compound; space group; system; theory; surface energy [J/m2]
Li2LaNb2O7; I4/mmm; (101) surface; ML-r2SCAN; 0.9